In place of calculations or measurements, all entries below give a machine-learned model's estimate of what the named method would yield. Some random noise has been added.

Within the estimated HSE06 approximation, the pairwise binding energy for the first-neighbour pair formed by the Sc_Si substitutional defect and an interstitial Pt atom in silicon (remark: all defects neutral) takes the value 3.28 eV.
If you need the total binding energy (fully separated minus clustered, neutral charge states throughout) for a monovacancy with one S and three Bi substituted in its first shell in germanium, estimated HSE06 gives 7.3 eV.
The predicted best-site segregation energy (interface minus semiconductor interior) for one Pd atom in an interstitial position at an interface site in the NiSi/Ge(001) stack (remark: an idealized interface), using estimated r2SCAN, is -2.0 eV.
Using estimated HSE06, we find that the pair binding strength (energy by which the neutral pair lies below its separate neutral constituents) for a single Si atom replacing Zn directly beside the Ti_Zn substitutional defect in ZnTe (F-43m) is 0.8 eV.
Next is Pd(001) on rutile-type RuO2(101) with B at 9.6 atoms per nm² trapped beneath the film (remark: this method has passed no lab check, and failed one on pairs that react), where estimated r2SCAN+rVV10 puts the relaxed separation work (lower of the values for leaving the impurity on the film or on the substrate) at 2.8 J/m².
Q: What is the estimated HSE06 binding energy (energy released when two neutral defects form a neutral pair) for the nearest-neighbour pair of an extra C atom between lattice sites and a single Pd atom replacing Cu in Cu2O (Pn-3m)? A: 2.22 eV.
Applied to one O atom in an interstitial position in the first coordination shell of Ni occupying one Si site in SiGe, ordered as zinc blende (the real alloy is random), estimated HSE06 gives the binding energy (drop in energy from two distant neutral defects to one neutral pair) as 0.2 eV.
Density functional theory with estimated r2SCAN+rVV10 puts the interfacial work of separation for the Cu(001)/VSi-ended V3Si(001) (A15 structure) stack with O at an areal density of 13.8 nm^-2 between the layers (remark: this method has passed no lab check, and failed one on pairs that react) at about 1.3 J/m².
In the estimated r2SCAN description of LaPO4(010) (monazite structure) coated with Rh(001), with 1/4 ML of S at the boundary (remark: not checked against measurements), the film-substrate work of separation (including relaxation, with the impurity remaining on the surface where it is more stable) is 0.2 J/m².
The predicted neutral-state binding energy for In0.5Ga0.5As, with In and Ga in alternate (001) planes (the real alloy is mostly random) containing B at a site normally held by In and Nb substituting for Ga as nearest neighbours, using estimated HSE06, is 0.3 eV.
When an interface holding Cl at an areal density of 5.3 nm^-2 between Au(111) and SiC(110) (zinc blende structure) (remark: this method failed its lab check) is treated with estimated r2SCAN+rVV10, the relaxed work of adhesion is 0.5 J/m².
The separation energy per unit area (after relaxation, impurity kept on the side that minimizes the energy) obtained with estimated r2SCAN+rVV10 for NiAl(110) on FeB-type ZrSi(111) with 3/4 ML of Si where the two meet (remark: this method has passed no lab check, and failed one on pairs that react) is 2.3 J/m2.
With exchange and correlation described by estimated HSE06, the pair dissociation energy (energy needed to split the neutral pair into isolated neutral defects) for the F interstitial with the Sc_i defect as its nearest neighbour in cubic BN is 5.39 eV.
If estimated HSE06 is used for the nearest-neighbour pair of one Pt atom in place of a host Ge atom and the H interstitial in SiGe (F-43m), the resulting neutral complex binding energy is 1.76 eV.
